Estimates from a network trained on simulations for materials that may not exist

CsNa2As (I41/amd), (111) surface
functional: ML-r²SCAN
ionisation energy: 1.95 eV

Bi2IrO6 (R3, #146)
functional: ML-r²SCAN
bulk modulus B_0: 78 GPa

Ca2LaNi5(11-20) slab (P-3m1, #164)
functional: ML-r²SCAN
WF: 3.11 eV

CaHgMnP2(11-1) slab (P21/m, #11)
functional: ML-r²SCAN
ionisation energy: 4.14 eV

film of Co2Si on InGaAs2(001)
functional: ML-r²SCAN
interfacial energy: 1.59 J m-2

RuB2 on InP(001)
functional: ML-r2SCAN with HSE06 band edges
remark: this method failed a lab check
n-type barrier height: 0.32 eV

junction between InxGa1−xP (x = 0.5) and AlAs1−xPx (x = 0.0625), strained to Al0.25Ga0.75As (001)
functional: ML-HSE06 + SOC
remark: this method failed a lab check
barrier height for holes going from In0.5Ga0.5P to AlAs0.9375P0.0625: 0.11 eV

FKO6Te3(11-20) slab (R-3, #148), from the bulk band edges
functional: ML-r²SCAN
ionisation energy: 6.13 eV

Bi2S6Zn2 (C2/m, #12)
functional: ML-r2SCAN+rVV10
remark: without LO-TO splitting
highest phonon wavenumber at q = 0 (without LO–TO splitting): 375 cm^-1

AgK3La4Se8 (I4/mcm, #140)
functional: ML-HSE06
estimated band-gap energy: 2.18 eV

B15CaGd2K7O30 (R32, #155)
functional: ML-HSE06
estimated band-gap energy: 6.10 eV

BaP3 (C2/m, #12), Ge(P) center
functional: ML-r2SCAN+rVV10 with HSE06 band edges
remark: further charges may be stable
(+/0) donor level above the valence band: 0.13 eV

amorphous Si57Mg33B10 oxide
functional: ML-r2SCAN+rVV10
remark: a learned potential made the glass
formation energy per atom (E_form): -2.93 eV/atom

amorphous Si-K-Ti-O (cation ratio Si:K:Ti = 40:34:26)
functional: ML-r²SCAN
remark: a learned potential made the glass
static relative permittivity: 8.2

amorphous Sb-Se-Si (38 at.% Se and 14 at.% Si, balance Sb)
functional: ML-r2SCAN+rVV10
remark: a learned potential made the glass
formation energy per atom (E_form): -0.11 eV/atom

AlInO6Si2 (I41/a, #88)
functional: ML-r²SCAN
m_h: 7.7 mₑ

YTaZn4Cu6Pd6 (P-3m1)
functional: ML-r²SCAN
ω_p: 3.98 eV

La6Ce3N10 (C2), (011) surface
functional: ML-r²SCAN
E_surf: 0.94 J m-2

Zr2Pd on CdZnTe2(001)
functional: ML-r2SCAN with HSE06 band edges
remark: this method failed a lab check
n-type barrier height: 0.62 eV

Al(111)/MgTiO3(10−14) (ilmenite structure) interface
functional: ML-r2SCAN+rVV10
remark: this method failed a lab check
interface separation energy: 1.00 J m-2

crystalline Ti3LaN4 on amorphous Al2O3
functional: ML-r²SCAN
remark: a learned potential made the glass; this method failed a lab check
eWF: 3.23 eV

Mg4PtZn2 (R3c, #161)
functional: ML-r²SCAN
shear modulus G: 31.8 GPa

SrIr4PbGe2Zn2 (P4/mmm), (001) surface
functional: ML-r²SCAN
WF: 3.17 eV

Ag2O4S (I-42m, #121)
functional: ML-HSE06
high-frequency relative permittivity: 2.90